Machine-learning estimates, not calculations

compound, theory, remark, result
ZnF2 (110)–AgMg (110) interface, ML-estimated r2SCAN+rVV10, this method failed a lab check: a work of adhesion's change between two substrates, interface separation energy 1.05 J/m²
LaScO3 (001)–CuZn (110) interface, ML-estimated r2SCAN+rVV10, this method failed a lab check: a work of adhesion's change between two substrates, interface separation energy 1.05 J/m²
film of AlInAs2 (100) [P-4m2] [zincblende (110)] on GeO2 (110) [P42/mnm], ML-estimated r2SCAN+rVV10, -, work of separation per unit area 0.85 J/m²
P6/mmm VB2(10-12) on Imma Zn2SnO4(010) [spinel (110)], ML-estimated r2SCAN+rVV10, this method failed a lab check: work of separation, work of separation per unit area 3.44 J/m²